Estimates, from a fitted model

Columns: ML-estimated linear coefficient of thermal expansion [10⁻⁶/K]; ML-estimated room-temperature thermal conductivity [W/(cm K)]; ML-estimated highest zone-center phonon frequency [cm⁻¹]; ML-estimated Debye characteristic temperature [K]; ML-estimated point of fusion [K]
Fe2PdO4, 8.3 0.077 670 445 1592
Ta2O3, 5.8 0.071 720 395 2340
BaMg(SiO<sub>3</sub>)<sub>2</sub>, 10.9 0.025 1100 475 1675
Sr4YB3O10, 9.8 0.016 1300 428 1825
Pb<sub>0.7</sub>Cd<sub>0.3</sub>Te [Fm-3m], 19.8 0.0075 77 162 1054
La<sub>0.28</sub>Ca<sub>0.72</sub>SiO<sub>3</sub> [Pnma], 8.3 0.021 1000 547 1744
Er<sub>4</sub>S<sub>5</sub>, 11.3 0.073 300 288 2104
Zr<sub>3</sub>SiO<sub>8</sub>, 6.5 0.050 860 534 2207